Estimates from a network trained on simulations for materials that may not exist (not simulated directly):

[an ML model of a dielectric-dependent hybrid + SOC] interface of β-ScInO3 with β-Al1.25Lu0.5Ga0.25O3 on a (010) β-Al1.5Ga0.5O3 substrate (remark: this method failed a lab check): conduction band step from β-ScInO3 to β-Al1.25Lu0.5Ga0.25O3 = 1.58 eV
[an ML model of a dielectric-dependent hybrid + SOC] interface of Ba0.5Sr0.5HfO3 with CaZrO3 on a (001) Ba0.5Pb0.5SnO3 substrate (remark: this method failed a lab check): conduction band step from Ba0.5Sr0.5HfO3 to CaZrO3 = 0.07 eV
[an ML model of a dielectric-dependent hybrid + SOC] interface of LaScO3 with BaSn0.75Ge0.25O3 on a (001) LaSc0.25In0.75O3 substrate (remark: this method failed a lab check): conduction band step from LaScO3 to BaSn0.75Ge0.25O3 = -4.00 eV
[an ML model of a dielectric-dependent hybrid + SOC] interface of β-Al0.5Ga1.5O3 with β-Al1.5In0.5O3 on a (010) β-AlGaO3 substrate (remark: this method failed a lab check): conduction band step from β-Al0.5Ga1.5O3 to β-Al1.5In0.5O3 = 0.24 eV
[an ML model of a dielectric-dependent hybrid + SOC] PbHf0.5Sn0.5O3/KTa0.5Sb0.5O3 on KTa0.75Sb0.25O3(001) (remark: this method failed a lab check): conduction band step from PbHf0.5Sn0.5O3 to KTa0.5Sb0.5O3 = 0.61 eV
[an ML model of a dielectric-dependent hybrid + SOC] interface of PbSnO3 with SrZr0.75Hf0.25O3 on a (001) SrTiO3 substrate (remark: this method failed a lab check): conduction band step from PbSnO3 to SrZr0.75Hf0.25O3 = 1.86 eV
[an ML model of a dielectric-dependent hybrid + SOC] interface of YInO3 with LaScO3 on a (001) PbZr0.5Ti0.5O3 substrate (remark: this method failed a lab check): conduction band step from YInO3 to LaScO3 = 1.23 eV
[an ML model of a dielectric-dependent hybrid + SOC] interface of Ba0.5Pb0.5Hf0.25Sn0.75O3 with Ba0.5Pb0.5Hf0.75Ti0.25O3 on a (001) YInO3 substrate (remark: this method failed a lab check): conduction band step from Ba0.5Pb0.5Hf0.25Sn0.75O3 to Ba0.5Pb0.5Hf0.75Ti0.25O3 = -0.13 eV
[an ML model of a dielectric-dependent hybrid + SOC] interface of BaZrO3 with SrZr0.5Hf0.5O3 on a (001) BiAl0.5Y0.5O3 substrate (remark: this method failed a lab check): conduction band step from BaZrO3 to SrZr0.5Hf0.5O3 = 0.81 eV
[an ML model of a dielectric-dependent hybrid + SOC] β-Al1.5Ga0.5O3/β-Ga2O3 on β-Ga2O3(−201) (remark: this method failed a lab check): conduction band step from β-Al1.5Ga0.5O3 to β-Ga2O3 = -1.22 eV
[an ML model of a dielectric-dependent hybrid + SOC] interface of NaTaO3 with YSc0.5Lu0.5O3 on a (001) KNbO3 substrate (remark: this method failed a lab check): conduction band step from NaTaO3 to YSc0.5Lu0.5O3 = 2.91 eV
[an ML model of a dielectric-dependent hybrid + SOC] CaSnO3/La0.5Y0.5ScO3 on Sr0.5Pb0.5HfO3(001) (remark: this method failed a lab check): conduction band step from CaSnO3 to La0.5Y0.5ScO3 = 2.47 eV
[an ML model of a dielectric-dependent hybrid + SOC] interface of β-Al0.5In0.25Ga1.25O3 with β-Al1.5Ga0.5O3 on a (−201) β-Ga2O3 substrate (remark: this method failed a lab check): conduction band step from β-Al0.5In0.25Ga1.25O3 to β-Al1.5Ga0.5O3 = 0.92 eV
[an ML model of a dielectric-dependent hybrid + SOC] β-In0.5Ga1.5O3/β-In0.25Ga1.75O3 on β-Al0.75Ga1.25O3(010) (remark: this method failed a lab check): conduction band step from β-In0.5Ga1.5O3 to β-In0.25Ga1.75O3 = 0.29 eV
[an ML model of a dielectric-dependent hybrid + SOC] interface of LaGa0.5Lu0.5O3 with LaSc0.75In0.25O3 on a (001) LaInO3 substrate (remark: this method failed a lab check): conduction band step from LaGa0.5Lu0.5O3 to LaSc0.75In0.25O3 = -0.28 eV
[an ML model of a dielectric-dependent hybrid + SOC] NaSbO3/CaSnO3 on PbGeO3(001) (remark: this method failed a lab check): conduction band step from NaSbO3 to CaSnO3 = 1.70 eV